the junction between ZnTe and Cd0.125Mg0.875S0.4375Te0.5625, pseudomorphic on InP(001) was studied in ML-HSE06 + SOC (remark: this method failed a lab check), where its conduction band offset (Cd0.125Mg0.875S0.4375Te0.5625 relative to ZnTe) equals -0.33 eV.

CrBiAsO6 (Cc) was studied in ML-r2SCAN+U, where its K0 equals 145 GPa.

Within ML-r2SCAN meta-GGA, Pt and Zn on each other's sites in GePtZnSn2 (P4/nmm) (charge: 0) is found to have a ΔE for site exchange of a nearby atom pair of 0.78 eV.

Within ML-r2SCAN meta-GGA, Ag7RhF14 (P3) is found to have an E_form of -1.37 eV/atom.

Within ML-r2SCAN meta-GGA, CaSn(CO3)2 (R-3) is found to have an estimated band gap Eg of 3.99 eV.

InSc2B3O9 (Pnma) was studied in ML-r2SCAN meta-GGA, where its αV/3 at room temperature equals 4.5 10⁻⁶/K.

The (010) surface of Zn5Sn (Cmmm) was studied in ML-r2SCAN meta-GGA, where its specific surface energy equals 0.48 J/m2.

the junction between In0.3125Al0.5Ga0.1875As and Al0.8125Ga0.1875As0.75Sb0.25, pseudomorphic on GaP(110) was studied in ML-HSE06 + SOC (remark: this method failed a lab check), where its valence band offset (In0.3125Al0.5Ga0.1875As relative to Al0.8125Ga0.1875As0.75Sb0.25) equals -0.15 eV.

MoSiAs (Pnma) was studied in ML-r2SCAN meta-GGA, where its E_form equals -0.23 eV/atom.

Within ML-r2SCAN+rVV10, TlSbTe2(10-14) covered by AgAlSe2(101) (remark: this method failed a lab check) is found to have an interfacial work of separation of 0.48 J/m2.

LuTi2CrB4C (R-3m) was studied in ML-r2SCAN meta-GGA, where its K0 equals 206 GPa.

Within ML-r2SCAN meta-GGA, the (111) surface plane of Al2Au10Sr (Fmmm) is found to have a specific surface energy of 0.88 J/m2.

Within ML-r2SCAN meta-GGA, the (001) surface of BaPd2O5 (C2/m) is found to have an ionisation energy of 2.97 eV.

the IrO2/InGaAs2(001) interface was studied in ML-r2SCAN meta-GGA, where its specific interface energy γi equals -1.27 J/m2.

Within ML-HSE06 + SOC, the junction between CdxMg1−xTe (x = 0.75) and CdSe1−xTex (x = 0.4375), pseudomorphic on CdTe(110) (remark: this method failed a lab check) is found to have a conduction band offset (CdSe0.5625Te0.4375 relative to Cd0.75Mg0.25Te) of -0.78 eV.

the junction between Si1−xGex (x = 0.75) and Si1−xGex (x = 0.71875), pseudomorphic on Ge(110) was studied in ML-HSE06 + SOC (remark: this method failed a lab check), where its valence band offset (Si0.25Ge0.75 relative to Si0.28125Ge0.71875) equals 0.02 eV.